Predictions of a model fitted to DFT (not first-principles results)

We ran ML-r²SCAN+D3 on a-As-S-Se (36 at.% S and 13 at.% Se, balance As) (remark: a learned potential made the glass) and found that its energy of formation is -0.02 eV atom⁻¹.

When amorphous boron titanium oxide (B0.92Ti0.08O1.54) is calculated with ML-r²SCAN+rVV10 (remark: a learned potential made the glass), the ρ is 2.05 g/cm3.

When Si on Bi's site in Bi4Ge3O12 (space group I-43d) is calculated with ML-r²SCAN with HSE06 band edges (remark: further charges may be stable), the acceptor ionization energy (0/−) is 2.83 eV.

We ran ML-r²SCAN+rVV10 on a learned potential's paths on lead vacancy (Va_Pb) diffusion in Br5Pb2Rb (space group I4/mcm) (ion charge: 1, path: the easiest) and found that its activation energy for migration is 1.11 eV.

We ran ML-r²SCAN+rVV10 on amorphous Zr41La35Si15Ta9 oxide (remark: a learned potential made the glass) and found that its elastic modulus is 99 GPa.

When hexagonal MoC(10-10)/hexagonal AlN(11-20) is calculated with ML-r²SCAN+rVV10 with HSE06 band edges (remark: this method failed a lab check), the electron barrier height is 2.48 eV.

When B6Co4Fe15Ga2 (space group Pm) is calculated with ML-r2SCAN meta-GGA, the G is 100 GPa.

When Al2CTe (space group P-3m1) is calculated with ML-r2SCAN meta-GGA, the predicted E_gap is 0.83 eV.

We ran an ML model of the study of a defect (r²SCAN, against HSE06's band edges) on hydrogen at an interstitial site (H_i) in Cu2In2S3Te (space group C2) (remark: further charges may be stable) and found that its defect formation energy for a midgap Fermi level, minimized over the allowed atomic chemical potentials is 1.36 eV.

We ran ML-r²SCAN+rVV10 with HSE06 band edges on cubic YPd3(100)/rhombohedral AlF3(11-20) (remark: this method failed a lab check) and found that its electron barrier height is 2.65 eV.

When Hf3Sc (space group Pmmn) is calculated with ML-r2SCAN meta-GGA, the predicted E_gap is 0.00 eV.

When the O10Sb2SrV2 (010) surface (space group Fdd2) (from the bulk band edges) is calculated with ML-r²SCAN+U, the ionization potential is 6.24 eV.

We ran ML-r²SCAN on a learned potential's paths on cobalt vacancy (Va_Co) diffusion in Co5Ga3 (space group I4/mcm) (path: the easiest) and found that its activation energy for migration is 1.15 eV.

When Zn(0001) in contact with CaF2(111) is calculated with ML-r²SCAN+rVV10 with HSE06 band edges, the electron barrier height is 3.68 eV.

When In5La4Sr (space group P4/mmm) is calculated with ML-r2SCAN meta-GGA, the enthalpy of formation is -0.61 eV atom⁻¹.

When a Hf2Si contact to β-Ga2O3(100) is calculated with ML-r²SCAN with HSE06 band edges (remark: this method failed a lab check), the electron barrier height is 0.07 eV.